Surrogate-model predictions

Formula; Space group; Case; Functional; Remark; Result
monoclinic hafnia; P2_1/c; defect pair of an iron atom occupying a hafnium lattice site and a beryllium atom occupying a hafnium lattice site (Fe_Hf–Be_Hf); ML-estimated hybrid DFT (HSE06); -; complex binding energy for Be_Hf^0 + Fe_Hf^+ → (Be_Hf–Fe_Hf)^+ (positive means attraction) 0.79 eV
sapphire (aluminum oxide); -; defect pair of interstitial potassium and a boron atom occupying an aluminum lattice site (K_i–B_Al); ML-hybrid DFT (HSE06); -; complex binding energy for Fermi energy at the conduction band edge (positive means attraction) 1.73 eV
beta-Ga2O3; C2/m; As on O's site next to Fe on Ga's site; ML-hybrid DFT (HSE06); shallow levels aren't counted; (+/0) level's depth below the conduction band minimum 1.88 eV
4H-SiC; P63mc; interstitial Fe next to interstitial Na; ML-predicted hybrid DFT (HSE06); -; complex binding energy for Fermi energy at the valence band edge (positive means attraction) -0.6 eV